Estimates for ideal, clean interfaces

compound & method & remark & result \\
\hline
Pt$_2$Si(101) (I4/mmm) on top of RhTe(10$\bar{1}$1) (P6$_3$/mmc) & surrogate r2SCAN+rVV10 & - & interface separation energy 2.43 J/m² \\
Cu3Au(111) on B-ended NbB2(0001) (aluminium diboride structure) & surrogate r2SCAN+rVV10 & this method has passed no lab check, and failed one on pairs that react & work of interfacial separation per unit area 3.07 J/m² \\
P63/mmc Dy(10-11) on P63/mmc Sr(0001) & surrogate r2SCAN+rVV10 & - & interface separation energy 1.23 J/m² \\
BaZrN$_2$(001) (P4/nmm) on top of Li$_2$Se(110) (Fm$\bar{3}$m) & surrogate r2SCAN+rVV10 & - & interface separation energy 0.69 J/m² \\
PtSn(10$\bar{1}$0) (P6$_3$/mmc) on top of NbC(100) (Fm$\bar{3}$m) & surrogate r2SCAN+rVV10 & - & interface separation energy 1.22 J/m² \\
Pm-3m PrMg(111) on P63/mmc Ti2AlC(0001) & surrogate r2SCAN+rVV10 & - & interface separation energy 2.57 J/m² \\
Ta(110) (Im$\bar{3}$m) on top of HfO$_2$(001) (P4$_2$/nmc) & surrogate r2SCAN+rVV10 & this method failed a lab check: work of separation & interface separation energy 2.29 J/m² \\
V$_3$Ge(100) (Pm$\bar{3}$n) on top of BaMg$_2$Bi$_2$(10$\bar{1}$1) (P$\bar{3}$m1) & surrogate r2SCAN+rVV10 & this method failed a lab check: work of separation & interface separation energy 1.44 J/m² \\
Fm-3m MgO(100) on P-4m2 InGaP2(100) [zincblende (110)] & surrogate r2SCAN+rVV10 & - & interface separation energy 0.39 J/m² \\
Au(111)–SrF$_2$(110) interface & surrogate r2SCAN+rVV10 & this method failed a lab check: a work of adhesion's change between two substrates & work of interfacial separation per unit area 0.43 J/m² \\
C2/c Ta2O5(110) on Fm-3m LiBr(100) & surrogate r2SCAN+rVV10 & - & interface separation energy 0.62 J/m² \\
TaAs$_2$(20$\bar{1}$) (C2/m) on top of Na$_2$S(111) (Fm$\bar{3}$m) & surrogate r2SCAN+rVV10 & this method failed a lab check: work of separation & interface separation energy 0.41 J/m² \\
Co(100) (Fm$\bar{3}$m) on top of ScAlN$_2$(100) (Pmc2$_1$) [wurtzite (11-20)] & surrogate r2SCAN+rVV10 & this method failed a lab check: work of separation & interface separation energy 2.45 J/m² \\
Rh(001) on N-ended TaN(0001) (tungsten carbide structure) & surrogate r2SCAN+rVV10 & this method has passed no lab check, and failed one on pairs that react & work of interfacial separation per unit area 3.75 J/m² \\
VP(10$\bar{1}$0) (P6$_3$/mmc) on top of CoSn$_2$(110) (I4/mcm) & surrogate r2SCAN+rVV10 & - & interface separation energy 1.9 J/m² \\
RbH(100) (Fm$\bar{3}$m) on top of PbTiO$_3$(210) (P4mm) & surrogate r2SCAN+rVV10 & - & interface separation energy 1.15 J/m² \\
Zn(10$\bar{1}$0) (P6$_3$/mmc) on top of IrO$_2$(101) (P4$_2$/mnm) & surrogate r2SCAN+rVV10 & - & interface separation energy 2.19 J/m² \\
Pm-3m SrZrO3(110) on Fm-3m SrF2(110) & surrogate r2SCAN+rVV10 & - & interface separation energy 1.01 J/m² \\
YH$_2$(111) (Fm$\bar{3}$m) on top of PdSi(111) (Pnma) & surrogate r2SCAN+rVV10 & - & interface separation energy 1.96 J/m² \\
W$_2$C(101) (Pbcn) on top of ScVO$_4$(100) (I4$_1$/amd) & surrogate r2SCAN+rVV10 & this method failed a lab check: work of separation & interface separation energy 2.38 J/m² \\
Fd-3m LuIr2(111) on I4/mcm V5Si3(101) & surrogate r2SCAN+rVV10 & - & interface separation energy 4.96 J/m² \\
Ti(10$\bar{1}$0) (P6$_3$/mmc) on top of CsN$_3$(110) (I4/mcm) & surrogate r2SCAN+rVV10 & this method failed a lab check: work of separation & interface separation energy 0.77 J/m² \\
LiPd(0001) (P$\bar{6}$m2) on top of As$_2$Se$_3$(010) (P2$_1$/c) & surrogate r2SCAN+rVV10 & this method failed a lab check: work of separation & interface separation energy 1.82 J/m² \\
Na$_2$Te(110) (Fm$\bar{3}$m) on top of HfO$_2$(100) (P4$_2$/nmc) & surrogate r2SCAN+rVV10 & - & interface separation energy 1.05 J/m² \\
Dy(0001) (P6$_3$/mmc) on top of Nb$_3$Sn(111) (Pm$\bar{3}$n) & surrogate r2SCAN+rVV10 & - & interface separation energy 2.98 J/m² \\
Tc(10$\bar{1}$1) (P6$_3$/mmc) on top of ScAlN$_2$(010) (Pmc2$_1$) [wurtzite (10-10)] & surrogate r2SCAN+rVV10 & this method failed a lab check: work of separation & interface separation energy 3.13 J/m² \\
YH$_2$(111) (Fm$\bar{3}$m) on top of AgGaS$_2$(110) (I$\bar{4}$2d) & surrogate r2SCAN+rVV10 & this method failed a lab check: work of separation & interface separation energy 1.41 J/m² \\
AgMg(110)–TaSi$_2$(10$\bar{1}$1) interface & surrogate r2SCAN+rVV10 & this method has passed no lab check, and failed one on pairs that react & work of interfacial separation per unit area 2.21 J/m² \\
Fd-3m ScNi2(111) on Pnma TlAgTe(001) & surrogate r2SCAN+rVV10 & this method failed a lab check: work of separation & interface separation energy 2.32 J/m² \\
LiPd(0001) (P$\bar{6}$m2) on top of Nb$_5$B$_6$(010) (Cmmm) & surrogate r2SCAN+rVV10 & - & interface separation energy 4.03 J/m² \\
Ni$_2$Si(101) (Pnma) on top of YGa$_2$(10$\bar{1}$1) (P6/mmm) & surrogate r2SCAN+rVV10 & - & interface separation energy 2.94 J/m² \\
V$_6$C$_5$(0001) (P3$_1$12) on top of Cu(100) (Fm$\bar{3}$m) & surrogate r2SCAN+rVV10 & - & interface separation energy 4.02 J/m² \\